Estimates, from a fitted model

Columns: ML-estimated bulk modulus B [gigapascals]; ML-estimated Young modulus [GPa]; ML-estimated formation enthalpy [eV/at.]; ML-estimated thermal conductivity [W/(m K)]
Br2O5 (P21/c): 17.1 27.7 0.03 2.24
Sc2OC: 165 256 -2.2 10.2
Mn0.98Mg0.01Ca0.009Sr0.001CO3: 111 116 -1.9 3.92
Mn2TbC: 117 166 -0.36 5.4
Fe2BaRb2Se4S: 24.5 30.6 -1.2 0.94
GaSbPt5: 198 176 -0.41 14.0
AlFeCl6: 14.7 24.2 -1.4 1.70
Cu0.95Ni0.05: 144 139 0.00 235
Dy0.99Eu0.01: 40.4 61 -0.05 8.5
Zn(BH4)2: 12.9 17.3 -0.03 2.82
ZrCuO3: 113 151 -2.6 4.22
Ir2CuO4: 181 128 -0.77 7.7
MnRuMg (P-62m): 115 144 -0.10 13.8
GaRu2Fe (Fm-3m): 227 236 -0.21 20.9
NiO2: 75 136 -0.77 61
GaPrO4: 160 179 -2.7 4.00